Values estimated by a neural network:

1. SrCaMg$_{14}$Ga$_{2}$ (Amm2): ML-DFT-r2SCAN energy of formation -0.07 eV/atom